{"compound": "Cl₆LiRbSn₂", "space_group": "#146", "method": "ML-r2SCAN+rVV10", "formation energy [eV per atom]": -1.59}